Estimates, from a fitted model

# ML-estimated longitudinal wave velocity [km/s]; ML-estimated heat of formation [eV per atom]
Pr3Lu is 2.79 -0.08
ScGa6AgTe3Se8 is 3.38 -0.76
Mg4FeSi3H4O13 is 7.5 -2.5
La0.05Ca0.95 is 4.11 -0.03
barium calcium cadmium phosphide Ba0.3Ca0.7Cd2P2 is 4.58 -0.70
calcium ruthenium iridium oxide CaRu0.8Ir0.2O3 is 6.5 -2.1
Hf5Ni3 intermetallic is 3.77 -0.40
ZrCrTi intermetallic is 5.1 -0.05